Approximate values from a learned model (not calculations).

compound  symmetry  case  method  median lifetime (heat carriers) [ps]
CsBe5SnAs4P  Fm-3m  evaluated at temperature T = 300 K  ML-r2SCAN  12.1
La3MnGaS7  P6_3  evaluated at temperature T = 300 K  ML-r2SCAN  15.8
Ac2AlIrO8  Cmmm  evaluated at temperature T = 300 K  ML-r2SCAN  9.9
AlIn10Cu2As3Se13  Fdd2  evaluated at temperature T = 300 K  ML-r2SCAN  32.4
CaSiSeO6  P312  evaluated at temperature T = 300 K  ML-r2SCAN  9.1
La2MgSnO6  P21/c  at 300 K  ML-r2SCAN  17.7
Mg3HgSe4  P-4m2  at 300 K  ML-r2SCAN+rVV10  6.8
InSi4BP2  I4mm  at 300 K  ML-r2SCAN+rVV10  49